Estimates, from a fitted model

# ML-estimated enthalpy of formation from the elements [eV per atom]; ML-estimated hardness [GPa]; ML-estimated incompressibility [gigapascals]; ML-estimated volume per atom [Å³]
P5O9, -2.13, 4.1, 18.7, 14.48
TiCa2O4, -3.43, 7.0, 139, 12.30
copper(II) iodide [P-3m1], -0.22, 0.77, 17.2, 32.1
Ni3Rh, -0.02, 1.2, 201, 11.71
CoGe5, -0.06, 4.8, 102, 16.76
Bi4ZnS7, -0.42, 1.5, 46.5, 24.7
Ag2TaBr7, -0.85, 0.8, 14.3, 28.8
Ag2Cd3Y3, -0.36, 2.1, 67, 23.7
Pt3N [Pm-3m], 0.27, 5.3, 240, 13.56
HoNa5Cl8, -2.27, 0.64, 21.5, 24.7
GeTi2O6, -2.82, 10, 205, 10.37
MnO6, -0.62, 1.6, 14.8, 14.27
BaK2As2O7, -2.17, 2.1, 42.0, 16.40
Li2Zr0.6Hf0.4O3, -3.07, 6.7, 103, 10.25
AgYO2, -2.53, 4.7, 116, 16.37
Mo2Mn, 0.03, 7.1, 234, 14.49
WBaO3, -2.59, 10, 189, 13.35
Tc2Ce2O7, -2.78, 10, 163, 12.69
Pb3Nb, 0.04, 1.2, 64, 25.2
AlSe0.8Te0.2, -0.81, 1.8, 31.0, 25.6
erbium aluminate, -3.77, 13, 211, 10.07
BMoYb, -0.35, 7.0, 148, 15.39
BaRe0.99Os0.01H9, -0.24, 1.7, 24.0, 10.40
CuPrB5O10, -2.70, 13, 127, 9.80